monoclinic Zn<sub>2</sub>SnO<sub>5</sub> in No. 15 / ML-r2SCAN+U / predicted bandgap: 1.6 eV
Al2O(CO3)2 in P321 / ML-r2SCAN+U / hole effective mass: 10 m₀
orthorhombic Sn<sub>4</sub>Sb<sub>3</sub>Se in No. 65 / ML-r2SCAN+rVV10 / modulus of elasticity in shear: 29 GPa
cubic Gd<sub>2</sub>Pd<sub>2</sub>O<sub>7</sub> in No. 227, neutral Pd vacancy (V<sub>Pd</sub>), Pd-rich growth conditions / ML-r2SCAN meta-GGA / energy of formation: 6.9 eV